Estimated by a model fitted to DFT

- m-HfO2, rhenium-vacancy pair (Re_Hf–V_O): surrogate HSE06 binding energy (positive if they attract) (Re_Hf(-2) + v_O(0) → Re_Hf–v_O(-2)) 1.51 eV
- 3C-SiC (F-43m), carbon-sodium pair (C_Si–Na_Si): ML-HSE06 (remark: shallow levels aren't counted) transition level above valence band (0/-1) 0.82 eV
- cubic In2O3, beryllium-beryllium pair (Be_In–Be_In): ML-HSE06 (remark: shallow levels aren't counted) transition level below conduction band (0/-1) 0.9 eV
- ZnS (F-43m), aluminum hopping between interstitial positions, zinc-blende, q=+3: ML-estimated r²SCAN migration barrier 1.57 eV
- ordered Hf0.5Zr0.5O2 (Pc), titanium-zinc pair (Ti_Hf–Zn_Zr), an ordered alloy: surrogate HSE06 (remark: shallow levels aren't counted) transition level above valence band (+1/0) 0.63 eV
- ZrO2 (P42/nmc), selenium hopping between interstitial positions, tetragonal, q=+2: ML-r²SCAN migration barrier 1.5 eV
- GaN, lutetium-phosphorus pair (Lu_Ga–P_N): ML-predicted HSE06 binding energy (positive if they attract) (Lu_Ga(0) + P_N(+1) → Lu_Ga–P_N(+1)) -0.17 eV
- AlN, magnesium hopping between interstitial positions, q=0: estimated r²SCAN migration barrier 1.21 eV
- Si, cobalt-manganese pair (Co_i–Mn_i): estimated HSE06 (remark: shallow levels aren't counted) transition level above valence band (+1/0) 0.81 eV
- alpha-quartz GeO2 (P3121), vacancy-carbon pair (V_Ge–C_i): estimated HSE06 binding energy (positive if they attract) (v_Ge(0) + C_i(0) → v_Ge–C_i(0)) 6.57 eV
- CuAu-I ordered In0.5Ga0.5As (P-4m2), carbon-zirconium pair (C_As–Zr_In), an ordered alloy: surrogate HSE06 binding energy (positive if they attract) (Fermi level at the valence band's top) 0.37 eV
- SiO2 (P3221), Br migration by the interstitial mechanism, α-quartz, charge +1: surrogate r²SCAN migration barrier 0.4 eV